Machine-learning estimates, not calculations

1. monoclinic HfO2 (P21/c), Be on Hf's site next to Ta on Hf's site: surrogate HSE pair binding energy (Be_Hf²⁻ + Ta_Hf⁺ -> (Be_Hf-Ta_Hf)⁻, > 0 is attractive) 0.74 eV